1. ZrMn$_6$Ge$_6$(0001) (P6/mmm, hexagonal): ML-r2SCAN specific surface energy 1.6 J m-2
2. TaMo2S6 (P4/mnc): ML-PBEsol predicted E$_g$ 0.0 eV
3. Hg$_3$Ta$_4$O$_{12}$ (R3, rhombohedral): ML-HSE06 electronic part of the relative permittivity (ε$_{el}$) 5.5
4. Pd(001)–RuB$_2$(210) interface: ML-r2SCAN+rVV10 (remark: this method failed a lab check) work of separation (WoS) 3.9 J m-2
5. C8H6Br2O4 (P21/c): ML-r2SCAN+rVV10 m$_h$ 4 m_e
6. ZrNbSi$_2$ (Pbam, orthorhombic): ML-r2SCAN plasma energy ħω_p (r2SCAN) 3.0 eV
7. amorphous In$_{19}$B$_{19}$S$_{62}$ (at.%): ML-r2SCAN with HSE06's shift (remark: a learned potential made the glass; this method failed a lab check) predicted optical band gap (Tauc) 2.4 eV
8. Er (P63/mmc): ML-r2SCAN bulk modulus K 45 GPa
9. Sc$_4$ZrN$_2$ (Imm2, orthorhombic): ML-r2SCAN formation energy from the elements -1.2 eV per atom
10. TmMgScCS$_2$ (P3m1, trigonal): ML-r2SCAN and r2SCAN+rVV10 ε(0) 30
11. SmSbSi$_2$(010) (Cmcm, orthorhombic): ML-r2SCAN specific surface energy 0.5 J m-2
12. amorphous In46B43Ge11 oxide: ML-r2SCAN (remark: a learned potential made the glass) static dielectric constant 10
13. Na$_4$Pd$_3$ (I4/mmm, tetragonal): ML-r2SCAN shear modulus 16 GPa
14. tetragonal TiAl$_3$(112)/rhombohedral RbErO$_2$(0001) interface: ML-r2SCAN+rVV10 with HSE06 band edges (remark: this method failed a lab check; 4f levels left out) Schottky barrier height for electrons 4.4 eV
15. Si$_3$Ti in contact with HfSiO$_4$: ML-r2SCAN (remark: a learned potential made the glass) work of adhesion W$_{ad}$ for rigid separation 1.0 J m-2
16. Ag2CuMnO4 (P2/m): ML-HSE06 electronic part of the relative permittivity (ε$_{el}$) 6.9